ML-r2SCAN+rVV10 with HSE06 band edges predicts that the Mo(110)–orthorhombic perovskite-structured SrSnO3(001) interface has an n-type Schottky barrier of -0.2 eV. ML-r2SCAN+rVV10 with HSE06 band edges gives the Tl(0001)–rock salt-structured SrO(110) interface an n-type Schottky barrier of 1.6 eV. ML-r2SCAN+rVV10 with HSE06 band edges gives the W(110)–cubic perovskite-structured KMgF3(110) interface an n-type Schottky barrier of 3.2 eV. ML-r2SCAN+rVV10 with HSE06 band edges predicts that the V(110)–wurtzite-structured GaN(11−20) interface has an n-type Schottky barrier of 0.8 eV. ML-r2SCAN+rVV10 with HSE06 band edges gives the Na(110)–rutile-structured MgF2(100) interface an n-type Schottky barrier of 1.2 eV. ML-r2SCAN+rVV10 with HSE06 band edges gives the Pt3Sn(111)–B-type pentoxide-structured Nb2O5(111) interface an n-type Schottky barrier of 0.9 eV. ML-r2SCAN+rVV10 with HSE06 band edges predicts that the Tl(0001)–ilmenite-structured ZnTiO3(10−14) interface has an n-type Schottky barrier of 0.9 eV. ML-r2SCAN+rVV10 with HSE06 band edges gives the Nb(110)–andalusite-structured Al2SiO5(101) interface an n-type Schottky barrier of 2.4 eV.